Machine-learning estimates, not calculations

RbCl(100) (Fm-3m)/CdF2(111) (Fm-3m) | estimated r²SCAN+rVV10 | work of separation W_sep: 0.34 J m⁻²